Formula, Symmetry, Case, Method, Remark, Result
Ta host with Pd solute at T = 800 K, -, -, ML-r2SCAN meta-GGA, -, free energy of solute segregation to grain boundaries -0.5 eV
Ge14Sn10Te55Se21 glass, -, -, ML-r2SCAN+rVV10, a learned potential made the glass, Young modulus 20 GPa
BaAl(TlO3)F2, "P-62c, hexagonal", "neutral vacant Al site (Va_{Al}), Al-rich limit", ML-r2SCAN meta-GGA, -, formation enthalpy 12.4 eV
Co2Al4O9, "P-3, trigonal", -, ML-r2SCAN meta-GGA, -, me* 6 m_0
Sb, "R-3m, rhombohedral", dilute La impurity, ML-r2SCAN+rVV10, -, enthalpy of dissolution of the solute from its elemental form -1.3 eV
Au (001) in contact with La2SiO5 (100), -, -, ML-r2SCAN+rVV10, this method failed a lab check, work of interfacial separation per unit area 0.8 J/m²
Mg2Pd9Y, "P4/mmm, tetragonal", -, ML-r2SCAN meta-GGA, -, shear elastic modulus 43 GPa
Sn2P2Te6, "Pc, monoclinic", -, ML-r2SCAN+rVV10, -, "average lattice thermal conductivity κL at 300 K without isotope scattering (Boltzmann transport equation, r2SCAN) 0.4 W/(m K)"
ScAl3ZnGeN6, "Pmn2_1, orthorhombic", (110) surface plane, an ML model of the study of adsorption in HSE06+D4 (starting from r2SCAN's structures), -, HSE06+D4 adsorption energy of sulfur -0.8 eV
47.1Ta2O5–26.5TiO2–16.2ZrO2–10.3BaO glass (mol%), -, -, ML-r2SCAN meta-GGA, a learned potential made the glass, εs 20
HfPt3 on AlAs(001), -, -, ML-r2SCAN meta-GGA, -, interfacial energy σ 0.9 J/m²
ThNiB, "I4_1md, tetragonal", -, ML-PBEsol+SOC, -, electrical resistivity at 300 K 70 micro-ohm cm
Hf3Sn5O16, C2, -, ML-r2SCAN+rVV10, -, estimated energy gap 3.0 eV
amorphous Si74B15La7Y4 oxide, -, -, ML-r2SCAN+rVV10, a learned potential made the glass, per-atom formation energy -3.0 eV/atom
Au (001) in contact with SrMoO4 (112), -, -, ML-r2SCAN+rVV10 with HSE06 band edges, -, Ec − EF at the interface 1.7 eV
amorphous Ni53Ge47 oxide, -, -, ML-r2SCAN meta-GGA, a learned potential made the glass, εs 10
Zn2FeRu3O8, R-3m, -, ML-HSE06 hybrid DFT, -, electronic contribution to the dielectric constant 6.5
ordered Hg0.5Zn0.5S, "R3m, rhombohedral", -, ML-r2SCAN meta-GGA, -, effective hole mass 0.7 m_0
RbMoTcO7, "Cmc2_1, orthorhombic", (010) surface plane, ML-r2SCAN+U+rVV10, -, ionisation energy 6.6 eV
CsSnSbTe3, P3m1, -, ML-r2SCAN+rVV10, without LO-TO splitting, highest-frequency Γ mode without LO–TO splitting 157 cm⁻¹
LaTi4Pd2, "Pmmn, orthorhombic", (120) surface plane, ML-DFT (PBEsol), -, electron work function 3.6 eV
B1 KI, -, -, ML-r2SCAN and r2SCAN+rVV10, -, total (electronic + ionic) dielectric constant 4.8
LiBe2Rh3, "Pmma, orthorhombic", -, ML-r2SCAN meta-GGA, -, shear elastic modulus 87 GPa
Y3FeInSe7, "P6_3, hexagonal", calculated at 300 K, ML-r2SCAN meta-GGA, -, kL (no isotope scattering) 0.6 W/(m K)